crystal & symmetry & theory & refractive index for 589 nm light polarised parallel to the c-axis \\
\hline
TbNbO4 & I41/amd & ML-r2SCAN shifted to the HSE06 gap & 2.04 \\
Ac2SiHg4Os2Cl18 & Pm & ML-r2SCAN+rVV10 shifted to the HSE06 gap & 2.24 \\
SnCdCl4 & C2/m & ML-r2SCAN+rVV10 shifted to the HSE06 gap & 2.08 \\
BAuO3 & Cmcm & ML-r2SCAN shifted to the HSE06 gap & 2.29 \\
Hf2CaOsO6 & R-3 & ML-r2SCAN shifted to the HSE06 gap & 2.20 \\
Cs4Au2AgP & Amm2 & ML-r2SCAN+rVV10 shifted to the HSE06 gap & 3.34 \\
RaThAl2BN5 & P63/mmc & ML-r2SCAN shifted to the HSE06 gap & 2.37 \\
KSmS2 & R-3m & ML-r2SCAN+rVV10 shifted to the HSE06 gap & 2.16 \\